Calculated results with some random noise added

approximate HSE06 run on beta-Ga₂O₃ (No. 12), pair made of gallium-site titanium and gallium-site germanium finished: binding energy Eb for Ge_{Ga}⁺ + Ti_{Ga}⁺ ⇌ (Ge_{Ga}-Ti_{Ga})²⁺ (energy cost of separating the pair) = -0.2 eV